Estimated by a model fitted to DFT

ML-predicted HSE06 gives the Na-on-Ga substitution and interstitial H on neighbouring sites in wurtzite GaN a pair binding energy (Na_Ga(-2) + H_i(+1) → Na_Ga–H_i(-1)) of 2.24 eV.

estimated HSE06 gives the Cr_C-K_i pair in cubic diamond (C) a neutral binding energy of 2.55 eV.

ML-HSE06 predicts that an I_O substitution next to W on the Hf site in polar orthorhombic HfO2 has a fixed-charge binding energy (q = +2) of 0.43 eV.

ML-estimated HSE06 predicts that substitutional Se complexed with substitutional vanadium in Si has an Eb (> 0 is attractive) for Se(Si)¹⁺ + vanadium(Si)⁰ -> (Se(Si)-vanadium(Si))¹⁺ of 1.49 eV.

ML-predicted HSE06 predicts that substitutional P on the Si site with an interstitial Mn atom as its nearest neighbour in 3C-SiC has a binding energy in the neutral charge state of 0.35 eV.

ML-estimated HSE06 predicts that the +2 state of interstitially diffusing Zr in Sc2O3 (Ia-3) (bixbyite) has an energy barrier for diffusion (excluding formation) of 2.22 eV.

surrogate r2SCAN predicts that Cl_As with a neighbouring V_As, q = -1 in zinc-blende GaAs has a migration enthalpy of 2.71 eV.

surrogate HSE06 gives the Mn_i defect immediately neighbouring a single Bi atom replacing Ge in diamond-cubic Ge (remark: shallow levels aren't counted) a +1/0 level relative to the VBM of 0.64 eV.

ML-predicted HSE06 predicts that the As_O-Mn_i complex in θ-Al2O3 has a complex binding energy, As_O(-1) + Mn_i(+1) → As_O–Mn_i(0) of 1.4 eV.

ML-predicted HSE06 gives interstitially diffusing P, q = 0 in zinc-blende ZnSe an energy barrier for diffusion (excluding formation) of 0.79 eV.

ML-predicted r2SCAN predicts that interstitial Ar diffusion in HfZrO4 (Pc) (ordered ferroelectric, charge 0) has a diffusion barrier of 1.44 eV.

surrogate HSE06 gives a complex of a single F atom replacing O and an extra K atom between lattice sites at nearest-neighbour separation in quartz (SiO2) (P3221) a binding energy (positive if they attract) (F_O(-1) + K_i(-1) → F_O–K_i(-2)) of 0 eV.

surrogate HSE06 predicts that a complex of a W_In substitution and interstitial Li in crystalline InGaZnO4, with Ga and Zn ordered in rows has a binding energy (attraction positive) for W_In(+2) + Li_i(+1) → W_In–Li_i(+3) of -0.56 eV.

ML-predicted HSE06 predicts that substitutional O on the N site immediately neighbouring In on the Si sublattice in beta-Si3N4 (P63/m) (remark: shallow levels aren't counted) has a 0/-2 thermodynamic level (from VBM) of 4.57 eV.

ML-estimated HSE06 predicts that a complex of an extra Mn atom between lattice sites and substitutional O on the Zr site at nearest-neighbour separation in monoclinic ZrO2 (P21/c) has a E_B (neutral) of 2.94 eV.

estimated HSE06 predicts that a complex of lanthanum on the germanium site and a lithium interstitial in argutite (GeO2) has a neutral-state association energy of 3.53 eV.

ML-r2SCAN predicts that Fe migration by the vacancy mechanism in TiO2 (P42/mnm) (rutile, on Ti's site, paired with a vacancy of Ti, charge 0) has a rate-limiting migration barrier of 1.86 eV.